Estimated by a model fitted to DFT

I4/mmm WSi2(110) on Fd-3m YRh2(100)
functional: ML-estimated r2SCAN+rVV10
ideal work of separation (W$_{sep}$): 3.7 J/m2

cubic ScSb (100)/cubic ZnS (110) junction
functional: ML-estimated r2SCAN+rVV10
remark: this method failed a lab check: work of separation
ideal work of separation (W$_{sep}$): 0.37 J/m2

Pnma SrRuO3(010) on Fd-3m Ge(100)
functional: ML-estimated r2SCAN+rVV10
remark: this method failed a lab check: work of separation
ideal work of separation (W$_{sep}$): 2.16 J/m2

cubic Ni$_{3}$Si (100)/orthorhombic TiSi (210) junction
functional: ML-estimated r2SCAN+rVV10
ideal work of separation (W$_{sep}$): 4.69 J/m2

tetragonal MoO$_{2}$ (001)/monoclinic TaTe$_{2}$ (20$\bar{1}$) junction
functional: ML-estimated r2SCAN+rVV10
ideal work of separation (W$_{sep}$): 0.67 J/m2

tetragonal BaNb$_{4}$O$_{6}$ (001)/cubic Al (100) junction
functional: ML-estimated r2SCAN+rVV10
ideal work of separation (W$_{sep}$): 1.26 J/m2

hexagonal V$_{2}$GaC (0001)/trigonal CaMg$_{2}$As$_{2}$ (10$\bar{1}$1) junction
functional: ML-estimated r2SCAN+rVV10
remark: this method failed a lab check: work of separation
ideal work of separation (W$_{sep}$): 2 J/m2

Ag(001) on ZnO(11−20) (wurtzite structure)
functional: ML-estimated r2SCAN+rVV10
remark: this method failed a lab check: a work of adhesion's change between two substrates
separation work: 1.04 J/m2

orthorhombic ScGe (010)/cubic TmIn$_{3}$ (110) junction
functional: ML-estimated r2SCAN+rVV10
ideal work of separation (W$_{sep}$): 1.61 J/m2

I4/mcm W5Si3(101) on P6/mmm SrPd5(11-21)
functional: ML-estimated r2SCAN+rVV10
ideal work of separation (W$_{sep}$): 4.25 J/m2

monoclinic Pt$_{3}$Si (11$\bar{1}$)/hexagonal TaSi$_{2}$ (0001) junction
functional: ML-estimated r2SCAN+rVV10
ideal work of separation (W$_{sep}$): 3.95 J/m2

orthorhombic AlGaN$_{2}$ (100) [wurtzite (11-20)]/orthorhombic SiSe$_{2}$ (010) junction
functional: ML-estimated r2SCAN+rVV10
ideal work of separation (W$_{sep}$): 0.41 J/m2

cubic BaF$_{2}$ (110)/cubic ScPdSb (110) junction
functional: ML-estimated r2SCAN+rVV10
ideal work of separation (W$_{sep}$): 1.12 J/m2

orthorhombic RuB$_{2}$ (100)/cubic ZrRh$_{3}$ (110) junction
functional: ML-estimated r2SCAN+rVV10
ideal work of separation (W$_{sep}$): 4.9 J/m2

hexagonal YCuO$_{2}$ (11$\bar{2}$0)/tetragonal MgSiAs$_{2}$ (001) junction
functional: ML-estimated r2SCAN+rVV10
ideal work of separation (W$_{sep}$): 1.61 J/m2

cubic Fe (100)/tetragonal BaNb$_{4}$O$_{6}$ (001) junction
functional: ML-estimated r2SCAN+rVV10
ideal work of separation (W$_{sep}$): 3 J/m2

hexagonal CrSb (10$\bar{1}$0)/rhombohedral PtCoO$_{2}$ (01$\bar{1}$2) junction
functional: ML-estimated r2SCAN+rVV10
ideal work of separation (W$_{sep}$): 2.1 J/m2

tetragonal NbP (103)/tetragonal YSi$_{2}$ (103) junction
functional: ML-estimated r2SCAN+rVV10
ideal work of separation (W$_{sep}$): 1.97 J/m2

tetragonal WB (001)/tetragonal TiAlN$_{2}$ (001) [rock salt (100)] junction
functional: ML-estimated r2SCAN+rVV10
ideal work of separation (W$_{sep}$): 2.83 J/m2

rhombohedral CaSnO$_{3}$ (10$\bar{1}$4)/orthorhombic GdScO$_{3}$ (001) junction
functional: ML-estimated r2SCAN+rVV10
ideal work of separation (W$_{sep}$): 2.43 J/m2

orthorhombic CuTe (001)/tetragonal AgAlTe$_{2}$ (110) junction
functional: ML-estimated r2SCAN+rVV10
remark: this method failed a lab check: work of separation
ideal work of separation (W$_{sep}$): 0.18 J/m2

Ce (111) on a CaCO$_{3}$ (10$\bar{1}$4) substrate
functional: ML-estimated r2SCAN+rVV10
remark: this method failed a lab check: a work of adhesion's change between two substrates
separation work: 0.93 J/m2

Au (111) on a LiAlO$_{2}$ (100) substrate
functional: ML-estimated r2SCAN+rVV10
remark: this method failed a lab check: a work of adhesion's change between two substrates
separation work: 0.52 J/m2

Ce (111) on a NiSi$_{2}$ (111) substrate
functional: ML-estimated r2SCAN+rVV10
remark: this method has passed no lab check, and failed one on pairs that react
separation work: 3.11 J/m2

I4/mcm Ir3Si(101) on P4mm PbTiO3(100)
functional: ML-estimated r2SCAN+rVV10
remark: this method failed a lab check: work of separation
ideal work of separation (W$_{sep}$): 1.79 J/m2

Pm-3m Ca3SnO(110) on Pm-3m SrZrO3(110)
functional: ML-estimated r2SCAN+rVV10
ideal work of separation (W$_{sep}$): 0.86 J/m2

hexagonal Zr (0001)/orthorhombic NiB (111) junction
functional: ML-estimated r2SCAN+rVV10
ideal work of separation (W$_{sep}$): 4.35 J/m2

cubic Cu$_{2}$O (110)/cubic CuCl (110) junction
functional: ML-estimated r2SCAN+rVV10
ideal work of separation (W$_{sep}$): 0.87 J/m2

tetragonal OsAl$_{2}$ (001)/tetragonal BPO$_{4}$ (100) junction
functional: ML-estimated r2SCAN+rVV10
ideal work of separation (W$_{sep}$): 0.97 J/m2

cubic YAg (111)/tetragonal Sn (101) junction
functional: ML-estimated r2SCAN+rVV10
ideal work of separation (W$_{sep}$): 2.22 J/m2

orthorhombic CrB (010)/rhombohedral PtCoO$_{2}$ (0001) junction
functional: ML-estimated r2SCAN+rVV10
ideal work of separation (W$_{sep}$): 5.83 J/m2

P63/mcm Ti5Si3(10-10) on I-4 Ti3Ge(110)
functional: ML-estimated r2SCAN+rVV10
ideal work of separation (W$_{sep}$): 3.82 J/m2